Estimated by a model fitted to DFT

α-SnO (P4/nmm), single Sn vacancy as a nearest neighbour of Si substituting for Sn / ML-predicted HSE06 (remark: shallow levels aren't counted) / transition level above valence band (-1/-2): 0.21 eV
bromellite (BeO), complex of a vacancy left by a missing Be atom and Si occupying one O site at nearest-neighbour separation / estimated HSE06 (remark: shallow levels aren't counted) / +2/0 level relative to the VBM: 3.15 eV
silicon, Co_i-Fe_i pair / surrogate HSE06 (remark: shallow levels aren't counted) / +2/+1 level relative to the VBM: 0.27 eV
monoclinic HfO2, complex of Si on the Hf site and a K interstitial / ML-estimated HSE06 (remark: shallow levels aren't counted) / transition level above valence band (0/-1): 4.69 eV